ML estimates for materials that may not exist (not first-principles results):

The (100) surface plane of tetragonal GaBeBSe₄ in I4̄ was studied in ML-RPBE, where its oxygen adsorption energy calculated with the RPBE functional equals 0.61 eV.
Within ML-RPBE, the (110) surface plane of tetragonal AlNiEr₂ in P4/mmm is found to have a nitrogen adsorption energy calculated with the RPBE functional of -1.52 eV.
The (213) surface of MoRhPd in I4mm was studied in ML-r2SCAN, where its r²SCAN ΔE_ads(O) equals -1.28 eV.
The (001) surface plane of tetragonal InZnPt₆ in P4/mmm was studied in ML-r2SCAN, where its r²SCAN ΔE_ads(C) equals 2.15 eV.
Within ML-RPBE, the (010) surface of Ca7Al14Mo2N24 in Immm is found to have a hydrogen adsorption energy calculated with the RPBE functional of -0.95 eV.
Within an ML model of the study of adsorption in HSE06+D4 (starting from r2SCAN's structures), the (310) surface of ScCuZn in P4/mmm is found to have a ΔE_ads of H (HSE06-D4) of -1.01 eV.
The (10-1) surface of Au3AlSn in C2/m was studied in an ML model of the study of adsorption in HSE06+D4 (starting from r2SCAN+rVV10's structures), where its ΔE_ads of H (HSE06-D4) equals -0.05 eV.
Within ML-RPBE, the (114) surface of Mn5Pt2Al in I4/mmm is found to have a nitrogen adsorption energy calculated with the RPBE functional of -0.81 eV.